Estimates, from a fitted model

Columns: ML-estimated band gap [eV]; ML-estimated bulk modulus [GPa]
EuIn1.1Al0.9As2 | 0.45, 52
ReOSe | 1.0, 146
Sr3Bi0.74P1.26 (P-3m1, trigonal) | 1.0, 37.2
Bi0.9Y0.1AlO3 | 3.6, 134
Sr0.05Mg0.95Te | 3.5, 38.1
GaCoTe3 | 0.53, 38.8
RbNbAs2O8 | 3.7, 29.0
ZnAg2(NbS3)2 | 1.2, 65
Ge0.9Sn0.1Sb2Te4 | 0.39, 33.7
Ba8.007Ge1.4301Si0.6129Bi7.949Se24 | 0.9, 35.8
Nd2CdZn2O6 | 3.4, 133
Ca0.9Sr2.1P3N7 | 4.4, 115
Mg3Sb1.81P0.19 | 0.8, 40.9
Ba0.06Sr0.94TiO3 | 3.3, 169
TlAsO2 | 2.8, 24.2
Ba4RuTi3O12 | 1.7, 140